compound	space group	functional	cohesion energy [eV/atom]
hexagonal In8Ga3Ag9	P6_3/mcm	ML-r²SCAN	2.7
orthorhombic Rb14AlSn7F45	Amm2	ML-r²SCAN	4.2
hexagonal Sc5Ge2Al3Sn	P-6m2	ML-r²SCAN	4.5
Nb2Cr2C3	P-3	ML-r²SCAN	6.5
orthorhombic Ni3Sn9Te9Ir2Au4	Pca2_1	ML-r²SCAN	3.7
rhombohedral Sc3GaZn8	R3m	ML-r²SCAN	2.5
rhombohedral Ca3Zn12Ag2Pd2	R-3m	ML-r²SCAN	2.3
tetragonal Sn12Te2As3O4	P4_2mc	ML-r2SCAN+rVV10	3.7
orthorhombic Sr2PtCuZn4	Amm2	ML-r²SCAN	2.8
Gd6Th9Zn10	P4/mbm	ML-r²SCAN	3.9
HoCuGe	P63/mmc	ML-r2SCAN+rVV10	5.1
rhombohedral Na3AsO3Te	R3c	ML-r²SCAN	3.6
LaYCdO3	Pbcm	ML-r2SCAN+rVV10	6.0
hexagonal Sr3Zn2Ru2O8F8	P6_3/mmc	ML-r²SCAN	4.6
monoclinic Zn5YGaO8	P2_1/m	ML-r²SCAN	4.5
Be4TaVN6	P1	ML-r²SCAN	5.8